Task: estimate the ML-r2SCAN, quasi-harmonic to first order result for Ba1 C5 Mo2 W1 [F222, No. 22].
Answer: average linear CTE at 300 K (r2SCAN) 5.0 10⁻⁶/K

Task: estimate the ML-DFT (r2SCAN) result for fluorine in nickel at 500 K.
Answer: grain boundary segregation free energy -1.47 eV

Q: What does an ML model of the study of a defect (r2SCAN+rVV10, against HSE06's band edges, with one trapped carrier's self-interaction removed) give for V on Al's site in CaHgAl2Se2S3 [P3m1] (remark: further charges may be stable)?
A: The defect formation energy (DFE) with E_F at the center of the band gap, under defect-favoring growth conditions is 0.75 eV.

Q: What does ML-DFT (r2SCAN) give for BaPu3HfO9 [Immm] (remark: without LO-TO splitting)?
A: The maximum zone-center phonon frequency (no LO-TO splitting) is 684 cm^-1.

Q: What does ML-r2SCAN and r2SCAN+rVV10 give for Ba3Sb4 [Fdd2]?
A: The static relative permittivity is 18.0.

Task: estimate the ML-DFT (r2SCAN) result for a (011)-oriented surface of Fe3 Ni1 P2 [Amm2, No. 38].
Answer: electron work function 4.54 eV

Task: estimate the ML-HSE06 + SOC result for an AlGaAs (31.25% Al)/InAlP (62.5% In) heterostructure, pseudomorphic on GaAs0.5P0.5(110) (remark: this method failed a lab check).
Answer: valence band discontinuity ΔE_v (positive if higher in Al0.3125Ga0.6875As) 0.43 eV

Q: What does ML-DFT (r2SCAN) give for Au2 Li2 S8 Si4 Zn7 [C2, No. 5]?
A: The static relative permittivity is 12.6.

Task: estimate the ML-DFT (r2SCAN) result for Au1 Ti5 Zn6 [Immm, No. 71].
Answer: bulk modulus B_0 121 GPa

Task: estimate the ML model of a dielectric-dependent hybrid + SOC result for a KNbO3/YAlO3 heterostructure, pseudomorphic on LSAT(001) (remark: this method failed a lab check).
Answer: valence band discontinuity ΔE_v (positive if higher in KNbO3) 0.31 eV

Q: What does ML-DFT (r2SCAN) give for Cu1 In1 Mg1 Te3 [P-4, No. 81]?
A: The shear modulus G is 18.0 GPa.

Q: What does ML-DFT (r2SCAN) give for a (010)-oriented surface of Ba1 C1 O3 [Cmcm, No. 63]?
A: The ionization potential is 5.46 eV.

Q: What does ML-r2SCAN with HSE06 band edges give for a substitutional F impurity at the O site in O12 Sc6 W1 [R-3, No. 148] (under the most favorable growth conditions for the defect) (remark: further charges may be stable)?
A: The formation energy with the Fermi level at midgap is -0.67 eV.

Q: What does ML-r2SCAN+rVV10 with HSE06 band edges give for ML BiOCl in contact with AuIn2(111) (remark: this method failed a lab check)?
A: The n-SBH is -0.29 eV.

Q: What does ML-r2SCAN+rVV10 give for Ba4Sr9Ca3In8Cl8O24 [C2/m]?
A: The ΔE_f is -2.66 eV/atom.

Q: What does ML-r2SCAN and r2SCAN+rVV10 give for Ba1 Cu2 Ge1 S4 [I222, No. 23]?
A: The static relative permittivity is 10.1.

Task: estimate the ML-r2SCAN+U result for Fe13 O35 P7 Sb1 Y1 [P-1, No. 2].
Answer: static relative permittivity 12.5

Q: What does ML-r2SCAN, from the Fermi surface give for Au6 Cd12 Hg2 Pd5 Rh2 [Cmmm, No. 65]?
A: The ⟨ħω_p⟩ is 5.50 eV.

Q: What does ML-r2SCAN+rVV10 give for amorphous Mg39Mo39Ta13Al9 oxide (remark: a learned potential made the glass)?
A: The dens. is 5.08 g/cm3.

Task: estimate the ML-r2SCAN+rVV10 result for In1 Mo2 Nb1 Se8 [Pmm2, No. 25].
Answer: ΔE_f -0.73 eV/atom

Task: estimate the ML-DFT (r2SCAN) result for Sr5Bi2O2 [Pmm2].
Answer: conduction-band effective mass 0.210 m_0

Q: What does ML-DFT-PBEsol give for Sr3Hf4N7 [C2/m]?
A: The electron-phonon resistivity at 300 K is 56 μΩ·cm.

Q: What does ML-r2SCAN+rVV10 give for the (10-1) surface of Y3MoN5 [C2/m]?
A: The surface energy σ is 1.36 J/m2.

Task: estimate the ML-DFT (r2SCAN) result for Ga2 Y2 Zn1 [C2/m, No. 12].
Answer: bulk modulus B_0 77 GPa